Surrogate-model predictions

Crystal & Space group & System & Functional & Remark & Ε(-1/-3) − E_V [eV] \\
\hline
HfO2 & Pca21 & Lu atom occupying a Hf site paired with a Te atom occupying an O site & ML-HSE06 & shallow levels aren't counted & 5.73 \\